Approximate values from a learned model for materials that may not exist (not calculations).

When melt-quenched amorphous Sn0.4Bi0.36Si0.24O1.82 is calculated with ML-r2SCAN (remark: a learned potential made the glass), the static dielectric constant ε_0 is 15.6. When 1L-α-In2Se3 (octahedral In down) on a Zr (10-10) electrode is calculated with ML-r²SCAN+rVV10, the unrelaxed work of separation W_sep is 6.34 J m⁻². When monoclinic PtCoNd2O6 (space group P21/c) is calculated with ML-r²SCAN+U, the m_e* is 2.64 mₑ. We ran ML-r²SCAN+rVV10 with HSE06 band edges on a LaS (100)/hexagonal GaN (10-10) stack (remark: this method failed a lab check) and found that its n-SBH is 0.89 eV.